Source of all values: a machine-learned model estimating the named method's output, not calculations or measurements. Some random noise has been added.

We report the ML-r2SCAN segregation energy per atom (most stable interface position minus a position inside the semiconductor) for the Ni5Ga3 (relaxed from COD 1523251)/Si(001) interface with one Sc atom in an interstitial position (remark: an idealized interface) as about -2.56 eV.
Entry for a single Li interstitial at the boundary between Si(110) and a film of ZrH (relaxed from COD 1540981) (remark: an idealized interface): ML-r2SCAN dopant segregation energy (best interface site relative to the semiconductor interior, negative if the interface is preferred) = about -0.4 eV.
For a system consisting of an interstitial Zr atom at the boundary between Si(111) and a film of LaIr5 (relaxed from COD 1523280) (remark: an idealized interface), the ML-r2SCAN best-site segregation energy is about -2.5 eV.
Note that the ML-r2SCAN segregation energy (best interface site versus semiconductor bulk, negative values favour pile-up) for an extra Hf atom between lattice sites where PtSi meets Ge(110) (remark: an idealized interface) is about -3.03 eV.
The ML-r2SCAN functional places the segregation energy (best interface site versus semiconductor bulk, negative values favour pile-up) for a single Li interstitial at the junction of Li (bcc) and Ge(111) (remark: an idealized interface) at -0.3 eV.
What does ML-r2SCAN give for the best-site segregation energy (interface minus semiconductor interior) of C on a host lattice site at the Ge(111) face beneath a layer of Pd2Si (remark: an idealized interface)? about -0.58 eV.
In this work, the interfacial dopant segregation energy for one B atom in an interstitial position at the junction of LaCu2 and Si(001) (remark: an idealized interface) at the ML-r2SCAN level is about -3.9 eV.
